Surrogate-model predictions

With surrogate r²SCAN+rVV10, we obtain for TaSi₂(0001) (P6₄22) on top of ZnPtF₆(011̄2) (R3̄) (remark: this method failed a lab check: work of separation) a W_sep of 2 J/m². Calculations on Pa(110) (I4/mmm) on top of ZnS(110) (F4̄3m) with surrogate r²SCAN+rVV10 (remark: this method failed a lab check: work of separation) yield a W_sep of 2.09 J/m². Calculations on Ti(101̄0) (P6₃/mmc) on top of TiB(101) (Pnma) with surrogate r²SCAN+rVV10 yield a W_sep of 5.37 J/m². With surrogate r²SCAN+rVV10, we obtain for HfMo₂(100) (Fd3̄m) on top of ZrB₁₂(100) (Fm3̄m) a W_sep of 6.29 J/m². Calculations on GaP(110) (F4̄3m) on top of Ca₃BiN(110) (Pm3̄m) with surrogate r²SCAN+rVV10 yield a W_sep of 0.87 J/m². Calculations on Fd-3m Ti2C(111) on Pnma Ru2Si(001) with surrogate r²SCAN+rVV10 yield a W_sep of 5.27 J/m². Calculations on ScAlO₃(110) (Pnma) on top of InF₃(0001) (R3̄c) with surrogate r²SCAN+rVV10 yield a W_sep of 1.51 J/m². With surrogate r²SCAN+rVV10, we obtain for ZrRu(110) (Pm3̄m) on top of KNdTe₂(0001) (R3̄m) (remark: this method failed a lab check: work of separation) a W_sep of 0.43 J/m². Calculations on I4/mmm WSi2(110) on Pm-3m ScPd3(100) with surrogate r²SCAN+rVV10 yield a W_sep of 3.85 J/m². Calculations on NbP(001) (I4₁md) on top of Cu₂HgSiSe₄(010) (Pmn2₁) with surrogate r²SCAN+rVV10 (remark: this method failed a lab check: work of separation) yield a W_sep of 2.32 J/m². With surrogate r²SCAN+rVV10, we obtain for PtTe(0001) (R3̄m) on top of Ti₂N(111) (P4₂/mnm) a W_sep of 2.22 J/m². With surrogate r²SCAN+rVV10, we obtain for ZrSi₂(010) (Cmcm) on top of KMgH₃(100) (Pm3̄m) (remark: this method failed a lab check: work of separation) a W_sep of 0.7 J/m². Calculations on Fd-3m Ti2C(111) on R-3 ScCl3(0001) with surrogate r²SCAN+rVV10 (remark: this method failed a lab check: work of separation) yield a W_sep of 1.46 J/m². With surrogate r²SCAN+rVV10, we obtain for I4/mmm TiGa3(112) on R-3c Cr2O3(01-12) (remark: this method failed a lab check: work of separation) a W_sep of 2.12 J/m². Calculations on AuSn₄(001) (Ccce) on top of HfB₂(0001) (P6/mmm) with surrogate r²SCAN+rVV10 yield a W_sep of 3.25 J/m². With surrogate r²SCAN+rVV10, we obtain for PtTe(0001) (R3̄m) on top of LaRh(010) (Cmcm) a W_sep of 1.42 J/m². With surrogate r²SCAN+rVV10, we obtain for R-3m KHoS2(10-11) on Pnma YF3(111) a W_sep of 0.88 J/m². With surrogate r²SCAN+rVV10, we obtain for Mo₅Si₃(101) (I4/mcm) on top of Hf₂Ge(112) (I4/mcm) a W_sep of 4.25 J/m². With surrogate r²SCAN+rVV10, we obtain for the MgF₂(110)–Os(0001) interface (remark: this method failed a lab check: a work of adhesion's change between two substrates) a W_sep of 0.71 J/m². With surrogate r²SCAN+rVV10, we obtain for Sr₃As₄(010) (Fdd2) on top of MoO₃(100) (Pnma) a W_sep of 1.06 J/m². With surrogate r²SCAN+rVV10, we obtain for NiSi₂(111) (Fm3̄m) on top of TlBr(100) (Pm3̄m) (remark: this method failed a lab check: work of separation) a W_sep of 0.37 J/m². Calculations on Ca(110) (Fm3̄m) on top of CrN(100) (Fm3̄m) with surrogate r²SCAN+rVV10 (remark: this method failed a lab check: work of separation) yield a W_sep of 1.56 J/m². Calculations on P63/mmc VP(10-10) on I-4 Cu2ZnGeTe4(100) with surrogate r²SCAN+rVV10 (remark: this method failed a lab check: work of separation) yield a W_sep of 1.23 J/m². Calculations on ZrMo₂(100) (Fd3̄m) on top of Cu₃Ge(001) (Pmmn) with surrogate r²SCAN+rVV10 yield a W_sep of 3.42 J/m².